Machine-learning estimates, not calculations

Compound & Space group & System & Theory & Result \\
\hline
bixbyite In2O3 & Ia-3 & Si on In's site next to interstitial Co & estimated hybrid DFT (HSE06) & binding energy (positive if they attract) (Si_In(+1) + Co_i(+3) → Si_In–Co_i(+4)) -0.09 eV \\
quartz (silica) & P3_221, no. 154 & pair made of carbon replacing oxygen and a vanadium interstitial & surrogate hybrid DFT (HSE06) & binding energy (positive if they attract) (between neutral defects) 4.22 eV \\
polar orthorhombic hafnium oxide & Pca2_1, no. 29 & pair made of magnesium replacing hafnium and tin replacing hafnium & ML-predicted hybrid DFT (HSE06) & binding energy (positive if they attract) (Fermi level at the conduction band's bottom) -0.31 eV \\
molybdenite (molybdenum disulfide) & P6_3/mmc, no. 194 & pair made of fluorine replacing sulfur and selenium replacing sulfur & ML-predicted hybrid DFT (HSE06) & binding energy (positive if they attract) (F_S(+1) + Se_S(0) → F_S–Se_S(+1)) 0.03 eV \\
hexagonal boron nitride & - & pair made of chlorine replacing nitrogen and tantalum replacing boron & ML-hybrid DFT (HSE06) & binding energy (positive if they attract) (Cl_N(+2) + Ta_B(+1) → Cl_N–Ta_B(+3)) -0.54 eV \\
α-alumina & - & pair made of chlorine replacing oxygen and iron replacing aluminum & surrogate hybrid DFT (HSE06) & binding energy (positive if they attract) (Fermi level at mid-gap) 0.84 eV \\
gallium nitride & - & pair made of calcium replacing gallium and a native nitrogen interstitial & ML-estimated hybrid DFT (HSE06) & binding energy (positive if they attract) (Fermi level at mid-gap) 0.91 eV \\
ZrSiO4 & I41/amd & N on O's site next to Ta on Zr's site & estimated hybrid DFT (HSE06) & binding energy (positive if they attract) (N_O(0) + Ta_Zr(+1) → N_O–Ta_Zr(+1)) 0.18 eV \\